Ru5As3 (I4/mcm), (101) surface; ML-DFT-r2SCAN; surface formation energy 1.3 J/m2